Learned estimates of DFT results:

Formula  Symmetry  Method  Stiffness coefficient c<sub>33</sub> [GPa]
GdHHgRb<sub>2</sub>S<sub>4</sub>  Cmcm  ML-r²SCAN+rVV10  52
GaIn<sub>2</sub>Pd<sub>24</sub>Sc<sub>6</sub>  C2/m  ML-r²SCAN  216
Al<sub>6</sub>Si<sub>4</sub>Y<sub>11</sub>  I4/mmm  ML-r²SCAN  127
ZrIrSb  Cmcm  ML-r²SCAN  285
Mg7Al2V2Bi7Rh15  P4/mmm  ML-r²SCAN  162
Ga<sub>3</sub>MgZr<sub>2</sub>  Cm  ML-r²SCAN  196
NiP<sub>2</sub>Si<sub>3</sub>  P1  ML-r²SCAN  233
AlGeSbSe  P3m1  ML-r²SCAN+rVV10 and r²SCAN  29
Nb<sub>4</sub>PS<sub>2</sub>Si  P-6m2  ML-r²SCAN  264
TeSb  Cmcm  ML-r²SCAN+rVV10  84
Ag<sub>6</sub>As<sub>4</sub>Au<sub>2</sub>SSc<sub>3</sub>  P-1  ML-r²SCAN  126
Lu<sub>5</sub>N<sub>6</sub>Sc  C2/m  ML-r²SCAN  402